Surrogate-model predictions

When a complex of interstitial iron and rhenium substituting for aluminum in theta-aluminum(III) oxide is calculated with surrogate HSE, the binding energy (positive if they attract) (Re_Al(0) + Fe_i(+1) → Re_Al–Fe_i(+1)) is 0.59 eV.
We ran estimated HSE on a complex of interstitial nickel and interstitial copper in 4H-carborundum and found that its binding energy (positive if they attract) (Cu_i(+1) + Ni_i(+1) → Cu_i–Ni_i(+2)) is -0.14 eV.